Surrogate-model predictions

Task: estimate the ML-predicted r²SCAN+rVV10 result for Fm-3m Au(111) on P-31m SrSb2O6(10-12) (remark: this method failed a lab check: work of separation).
Answer: separation work 0.74 J/m²

Task: estimate the ML-predicted r²SCAN+rVV10 result for InTe (100) grown on Mg3Sb2 (10-11) (remark: this method failed a lab check: work of separation).
Answer: separation work 0.55 J/m²

Q: What does ML-predicted r²SCAN+rVV10 give for Ti3InN (100) grown on Li3P (0001) (remark: this method failed a lab check: work of separation)?
A: The separation work is 1.29 J/m².

Task: estimate the ML-predicted r²SCAN+rVV10 result for WC (10-10) grown on AgScO2 (01-12) (remark: this method failed a lab check: work of separation).
Answer: separation work 1.29 J/m²

Task: estimate the ML-predicted r²SCAN+rVV10 result for hexagonal Co (10-11) grown on ZrRh3 (100).
Answer: separation work 4.2 J/m²

Q: What does ML-predicted r²SCAN+rVV10 give for CoGe2 (110) grown on CuAu (110)?
A: The separation work is 2.6 J/m².

Task: estimate the ML-predicted r²SCAN+rVV10 result for Ti (10-11) grown on BaZnF4 (010) (remark: this method failed a lab check: work of separation).
Answer: separation work 1.02 J/m²

Task: estimate the ML-predicted r²SCAN+rVV10 result for Pnma LaYO3(100) on Fm-3m KH(100).
Answer: separation work 0.6 J/m²

Task: estimate the ML-predicted r²SCAN+rVV10 result for Ag2SiS3 (001) grown on InGaSb2 (001) [zincblende (100)].
Answer: separation work 1.1 J/m²

Q: What does ML-predicted r²SCAN+rVV10 give for a TiN (001)/Ta-terminated TaN (10−11) (tungsten carbide type) stack (remark: this method has passed no lab check, and failed one on pairs that react)?
A: The ideal work of separation (W_sep) is 2.73 J/m².

Task: estimate the ML-predicted r²SCAN+rVV10 result for a Bi (0001)/paratellurite-type TeO2 (101) stack (remark: this method failed a lab check: a work of adhesion's change between two substrates).
Answer: ideal work of separation (W_sep) 0.27 J/m²

Task: estimate the ML-predicted r²SCAN+rVV10 result for TmTl (110) grown on ErNiSb (110) (remark: this method failed a lab check: work of separation).
Answer: separation work 2.03 J/m²

Task: estimate the ML-predicted r²SCAN+rVV10 result for CuAu (101) grown on TaAs (001).
Answer: separation work 3.73 J/m²

Task: estimate the ML-predicted r²SCAN+rVV10 result for LaPd3 (100) grown on Ni3P (110).
Answer: separation work 3.1 J/m²

Task: estimate the ML-predicted r²SCAN+rVV10 result for HfW2 (111) grown on Rb2Te (111) (remark: this method failed a lab check: work of separation).
Answer: separation work 0.84 J/m²

Task: estimate the ML-predicted r²SCAN+rVV10 result for BaPdS2 (010) grown on BeSe (110).
Answer: separation work 0.35 J/m²

Q: What does ML-predicted r²SCAN+rVV10 give for a Pd (111)/antifluorite-type Na2O (111) stack (remark: this method failed a lab check: a work of adhesion's change between two substrates)?
A: The ideal work of separation (W_sep) is 0.75 J/m².

Task: estimate the ML-predicted r²SCAN+rVV10 result for Hf (0001) grown on Cr2AlC (0001).
Answer: separation work 4.89 J/m²

Task: estimate the ML-predicted r²SCAN+rVV10 result for ScAl3 (110) grown on NdScO3 (100) (remark: this method failed a lab check: work of separation).
Answer: separation work 2.04 J/m²

Task: estimate the ML-predicted r²SCAN+rVV10 result for V2AlC (0001) grown on Co2MnGe (100).
Answer: separation work 5.44 J/m²

Q: What does ML-predicted r²SCAN+rVV10 give for monoclinic MoO2 (010) grown on MnPt (001)?
A: The separation work is 2.49 J/m².

Q: What does ML-predicted r²SCAN+rVV10 give for PdGe (111) grown on BaBr2 (100) (remark: this method failed a lab check: work of separation)?
A: The separation work is 0.54 J/m².

Task: estimate the ML-predicted r²SCAN+rVV10 result for Mo2GaC (0001) grown on Cs2O (0001) (remark: this method failed a lab check: work of separation).
Answer: separation work 0.48 J/m²

Q: What does ML-predicted r²SCAN+rVV10 give for Cmcm CaTi2O4(001) on Im-3m Nb(100)?
A: The separation work is 2.47 J/m².

Task: estimate the ML-predicted r²SCAN+rVV10 result for Mo3B2 (110) grown on HfSi2 (001).
Answer: separation work 4.43 J/m²

Q: What does ML-predicted r²SCAN+rVV10 give for ZrIr3 (110) grown on PaIr3 (100)?
A: The separation work is 5.2 J/m².

Task: estimate the ML-predicted r²SCAN+rVV10 result for TbZn (110) grown on Ir (111).
Answer: separation work 4.29 J/m²

Task: estimate the ML-predicted r²SCAN+rVV10 result for RbLuSe2 (0001) grown on Ag2BaGeS4 (100).
Answer: separation work 0.33 J/m²

Q: What does ML-predicted r²SCAN+rVV10 give for I4/mcm Fe2B(211) on Pm-3m SrHg(111)?
A: The separation work is 1.88 J/m².

Q: What does ML-predicted r²SCAN+rVV10 give for CsPbF3 (100) grown on SrTe (100)?
A: The separation work is 0.66 J/m².

Task: estimate the ML-predicted r²SCAN+rVV10 result for Cs2O (0001) grown on monoclinic BiVO4 (010).
Answer: separation work 0.65 J/m²

Task: estimate the ML-predicted r²SCAN+rVV10 result for LaSn3 (110) grown on KMgF3 (100) (remark: this method failed a lab check: work of separation).
Answer: separation work 0.62 J/m²